Machine-learning estimates, not calculations

## tetragonal TiAl(101)/trigonal SrMg2Sb2(0001) interface
ML-r²SCAN+rVV10 results
remark: this method failed a lab check: work of separation
work per unit area to separate the interface into two free surfaces: 1.34 J m-2

## NaCl-type NdTe(100)/cubic ZrMo2(111) interface
ML-r²SCAN+rVV10 results
work per unit area to separate the interface into two free surfaces: 2.46 J m-2

## rhombohedral Pt2Te3(0001)/L21 Co2FeSi(110) interface
ML-r²SCAN+rVV10 results
work per unit area to separate the interface into two free surfaces: 1.32 J m-2

## Im-3m Cr(100) on Pm-3m FeRh(100)
ML-r²SCAN+rVV10 results
work per unit area to separate the interface into two free surfaces: 5.39 J m-2

## cubic FeNi3(111)/hexagonal AuSn(0001) interface
ML-r²SCAN+rVV10 results
work per unit area to separate the interface into two free surfaces: 2.74 J m-2

## hexagonal Mg(0001)/tetragonal Sn(110) interface
ML-r²SCAN+rVV10 results
work per unit area to separate the interface into two free surfaces: 1.31 J m-2

## L12 ScRh3(110)/scheelite-type CaZnF4(101) interface
ML-r²SCAN+rVV10 results
remark: this method failed a lab check: work of separation
work per unit area to separate the interface into two free surfaces: 1.87 J m-2

## trigonal SiTe2(01-11)/orthorhombic Ba3P4(010) interface
ML-r²SCAN+rVV10 results
remark: this method failed a lab check: work of separation
work per unit area to separate the interface into two free surfaces: 0.75 J m-2

## cubic Rb3AuO(110)/cubic ScAuSn(110) interface
ML-r²SCAN+rVV10 results
work per unit area to separate the interface into two free surfaces: 1.41 J m-2

## tetragonal TiGa3(112)/monoclinic Pt3Si(11-1) interface
ML-r²SCAN+rVV10 results
work per unit area to separate the interface into two free surfaces: 3.34 J m-2

## Ca(111) on PbF2(111) (fluorite structure)
ML-r²SCAN+rVV10 results
remark: this method failed a lab check: a work of adhesion's change between two substrates
reversible work per unit area to separate the interface into two free surfaces: 1.06 J m-2

## tetragonal V3B2(110)/body-centered cubic Nb(110) interface
ML-r²SCAN+rVV10 results
work per unit area to separate the interface into two free surfaces: 5.76 J m-2